crystal; space group; system; functional; remark; result
AgMg(110) deposited on Pt-terminated delafossite-structured PtCoO₂(0001); -; -; ML-r2SCAN+rVV10; this method failed a lab check; work of separation (WoS) 4.50 J/m²
amorphous Zn₀.₈₆Ge₀.₁₄O₁.₁₄; -; -; ML-r2SCAN meta-GGA; a learned potential made the glass; zero-frequency dielectric constant 11.8
Ag₂RhF₆; P4₂/mnm; Ag and Rh on each other's sites, charge: 0; ML-r2SCAN meta-GGA; -; close anti-site pair energy 1.18 eV
(112̄0)-oriented PtSn₃O₅ surface; R3; -; ML-r2SCAN+rVV10; -; γ_surf 0.67 J/m²
Au₂As₃TeS₆; Pm; neutral missing tellurium atom, Te-rich chemical potentials; ML-r2SCAN meta-GGA; -; formation enthalpy 0.38 eV
Mg₃Ti₂O₇; P1̄; -; ML-r2SCAN meta-GGA; -; formation energy -3.15 eV per atom
Sc; Im3̄m; dilute S solute; ML-r2SCAN meta-GGA; -; impurity solution energy relative to its pure element -2.43 eV
β-(InₓGa₁₋ₓ)₂O₃ (x = 0.125)/β-Al₁.₂₅In₀.₂₅Ga₀.₅O₃ heterostructure on a (010) β-Ga₂O₃ substrate; -; -; an ML model of a dielectric-dependent hybrid + spin-orbit coupling; this method failed a lab check; conduction-band offset (β-Al₁.₂₅In₀.₂₅Ga₀.₅O₃ minus β-In₀.₂₅Ga₁.₇₅O₃) 0.98 eV
Dy₄As₂O₉; Pbam; -; ML-r2SCAN meta-GGA; without LO-TO splitting; highest Γ-point phonon frequency 837 cm-1
ordered GeSe₀.₈₇₅S₀.₁₂₅; P1̄; arsenic replacing sulfur, in the growth limit that most favours this defect; ML-r2SCAN+rVV10 with HSE06 band edges; further charges may be stable; ΔHf (EF = E_VBM + Eg/2) 0.36 eV
TaRh3; Pm-3m; Ta and Rh on each other's sites, charge: 0; ML-r2SCAN meta-GGA; -; close anti-site pair energy 2.97 eV
Co(0001) deposited on W5Si3-structured W₅Si₃(101); -; -; ML-r2SCAN+rVV10; this method failed a lab check; work of separation (WoS) 4.34 J/m²
Ru₂AgB₂; Cmmm; neutral missing silver atom, Ag-rich chemical potentials; ML-r2SCAN meta-GGA; -; formation enthalpy 0.70 eV
Sb-doped hcp-Co at 450 K; -; -; ML-r2SCAN meta-GGA; -; free energy change per solute atom on segregation from the bulk to grain boundaries -0.61 eV
Mg₃(BO₃)(OH)₃; P6̄m2; -; ML-HSE06 hybrid DFT; -; estimated energy band gap 5.13 eV
I4/mmm In(101)/R3̄c Al₂O₃(0001); -; -; ML-r2SCAN+rVV10 with HSE06 band edges; this method failed a lab check; Ec − EF at the interface 4.55 eV